Predictions of a model fitted to DFT for materials that may not exist

ML-r2SCAN+U run on KTi2O4 (space group Pbam) finished: lowest principal unscreened plasma frequency = 0.28 eV
ML-DFT-r2SCAN run on VZnFeCo9 (space group P4/mmm) finished: lowest principal unscreened plasma frequency = 3.46 eV
ML-DFT-r2SCAN run on V3Ni12Ga (space group P4/mmm) finished: lowest principal unscreened plasma frequency = 1.76 eV
ML-DFT-r2SCAN run on BiMgPt (space group Pnma) finished: lowest principal unscreened plasma frequency = 3.56 eV
ML-DFT-r2SCAN run on ordered PdIn0.5Ga0.5 (space group P63/mmc) finished: lowest principal unscreened plasma frequency = 5.08 eV
ML-DFT-r2SCAN run on U12MoIn3 (space group Pmmm) finished: lowest principal unscreened plasma frequency = 2.00 eV
ML-DFT-r2SCAN run on Ba2Cu3O6 (space group Fmmm) finished: lowest principal unscreened plasma frequency = 0.58 eV
ML-DFT-r2SCAN run on LaNiRhBiAl (space group P4/nmm) finished: lowest principal unscreened plasma frequency = 2.49 eV